Estimated by a model fitted to DFT

1. 4H-SiC, interstitial S [-2]: estimated r2SCAN kinetic barrier to long-range diffusion 1.72 eV
2. zinc-blende GaAs (F-43m), complex of N in place of one As atom and an extra, interstitial F atom: estimated HSE06 binding energy (positive if they attract) (N_As(0) + F_i(+1) → N_As–F_i(+1)) 0.53 eV
3. fluorite-type CoSi2, Sb_Co–V_Co complex: ML-estimated r2SCAN energy barrier for diffusion (excluding formation) 3 eV
4. monoclinic ZrO2, complex of interstitial C and an extra, interstitial O atom: estimated HSE06 E_B (neutral) 2.63 eV
5. alpha-quartz SiO2 (P3221), nearest-neighbour configuration of the K interstitial and P occupying one O site: estimated HSE06 binding energy in the neutral charge state 4.91 eV
6. monoclinic HfO2, Nb on the Hf sublattice as a nearest neighbour of F at an interstitial site: ML-predicted HSE06 binding energy (positive if they attract) (between neutral defects) 2.83 eV
7. wurtzite GaN (P63mc), Na_i defect in the first coordination shell of Ge substituting for Ga: surrogate HSE06 binding energy (positive if they attract) (Ge_Ga(+1) + Na_i(+1) + 2 e⁻ → Ge_Ga–Na_i(0)) -0.36 eV
8. C (Fd-3m), Te at a site normally held by C directly beside an extra Fe atom between lattice sites: ML-predicted HSE06 association energy for Te_C(+2) + Fe_i(+1) → Te_C–Fe_i(+3) -1.88 eV
9. YOF, Te_i, q = +2, rhombohedral: estimated HSE06 hopping barrier for long-range diffusion 1.76 eV
10. wurtzite AlN, Fe_i interstitial beside an O_N substitution: ML-estimated HSE06 (remark: shallow levels aren't counted) transition level for +1/-1 relative to the VBM 4.8 eV
11. beta-Si3N4 (P63/m), first-neighbour pair formed by P at a site normally held by N and the Y_Si substitutional defect: ML-HSE06 binding energy (positive if they attract) (P_N(+2) + Y_Si(+1) → P_N–Y_Si(+3)) 3.27 eV
12. zinc-blende InP (F-43m), La on In's site next to interstitial H: surrogate HSE06 charge-neutral pair binding energy 0.27 eV
13. CuAu-I ordered InGaAs2 (P-4m2), O_As-P_As complex, an ordered alloy: surrogate HSE06 binding energy (positive if they attract) (Fermi level at mid-gap) 0.07 eV
14. zinc-blende ZnTe, H_i [+1]: ML-r2SCAN migration barrier 0.46 eV
15. InGaZnO4 (P2/m), Ga_Zn substitutional defect paired with one Sb atom in place of a host Ga atom at nearest-neighbour distance, an ordered alloy: ML-HSE06 binding energy with the Fermi level at mid-gap -0.7 eV
16. HfSiO4 (I41/amd), Be-on-Si substitution as a nearest neighbour of the V_Si defect: ML-estimated HSE06 binding energy of the complex formed via Be_Si(-2) + v_Si(-4) → Be_Si–v_Si(-6) -2.2 eV